Exercise 4. Use the fact that the ML-estimated direct gap of Ag₃AsSe₄ is 1.1 eV.
Exercise 4. Use the fact that the ML-estimated direct gap of ordered TlInSe₀.₅Te₁.₅ is 1.2 eV.
Exercise 4. Use the fact that the ML-estimated direct gap of TaBiBa₂Se₆ (R3̄, rhombohedral) is 1.7 eV.